Estimates, from a fitted model

# ML-estimated volume per atom [Å³/atom]; ML-estimated Debye θ [kelvin]; ML-estimated ΔH_f [eV/atom]; ML-estimated total thermal conductivity [W m⁻¹ K⁻¹]; ML-estimated bulk modulus [GPa]
Os₄Te₉Br₄O: 26.6 157 -0.30 1.2 38
Ag2B7H5O14: 9.78 389 -2.0 2.4 45
MnH₄SeO₅: 10.45 336 -1.2 1.3 34
Cu₃ZnB₂: 10.39 424 -0.02 39 140
Mg₂HNdO₄: 10.78 529 -2.9 3.6 120
RbAl4In2: 25.3 261 -0.09 17 44
Ti₄Pt₂N: 13.89 359 -1.2 3.9 240
NaZnFe₂As₃O₁₂: 12.57 449 -1.7 3.4 90
cubic B₂CdCe (space group Fm3̄m): 15.49 370 -0.47 11 110
GePtS: 16.77 360 -0.69 10 170
DyPd₃S₄: 18.21 259 -1.0 5.5 120
Na₉V₈Pb₃O₂₈F: 14.41 340 -2.3 1.3 50
Sm₀.₉₈Gd₀.₀₂: 33.3 166 -0.03 7.4 37
KEuTiP₂H₄O₇: 12.36 363 -2.2 1.7 44
Y3Tm: 32.1 215 -0.09 11 42
Li₃Nd₂B₉Mo₂O₂₂: 10.47 509 -2.7 3.3 100
Pr₂RuSi₆: 18.17 404 -0.66 11 110
PtAl3: 15.50 387 -0.68 22 140
Co₄CsLiMnO₈: 12.69 350 -1.6 2.9 80
CsScO₂: 18.71 308 -3.0 2.4 68
monoclinic RbH₂SeNO₃ (space group P2₁/c): 14.52 228 -1.0 0.9 19
SrGa₃: 22.9 291 -0.42 16 51
triclinic In₆H₆NO (space group P1̄): 16.70 208 -0.15 1.7 29
Nd₁.₅₁La₀.₄₉Zr₂O₇: 13.95 503 -3.8 1.6 160